non-crystalline SiYTiON (22.9 at.% Si, 9.4 at.% Y, 5.3 at.% Ti, 46.9 at.% O and 15.6 at.% N) | ML-r2SCAN+rVV10 (remark: a learned potential made the glass) | Young's modulus: 114 GPa
amorphous Zn59Sn21Al13Si7 oxide | ML-r2SCAN+rVV10 (remark: a learned potential made the glass) | Young's modulus: 107 GPa
non-crystalline Ti-Te-O (cation ratio Ti:Te = 67:33) | ML-r2SCAN+rVV10 (remark: a learned potential made the glass) | Young's modulus: 80 GPa
amorphous Sr65Hf22Te13 oxide | ML-r2SCAN+rVV10 (remark: a learned potential made the glass) | Young's modulus: 63 GPa
non-crystalline S-Te-Ta (36 at.% Te and 23 at.% Ta, balance S) | ML-r2SCAN+rVV10 (remark: a learned potential made the glass) | Young's modulus: 29.4 GPa
non-crystalline Si:H (59 at.% H, 1.720 g/cm3) | ML-r2SCAN+rVV10 (remark: a learned potential made the glass) | Young's modulus: 38.5 GPa
non-crystalline bismuth barium oxide (Ba/(Bi+Ba) = 0.42) | ML-r2SCAN+rVV10 (remark: a learned potential made the glass) | Young's modulus: 33.4 GPa
non-crystalline strontium hafnium aluminum oxide (Hf/(Sr+Hf+Al) = 0.33, Al/(Sr+Hf+Al) = 0.27) | ML-r2SCAN+rVV10 (remark: a learned potential made the glass) | Young's modulus: 88 GPa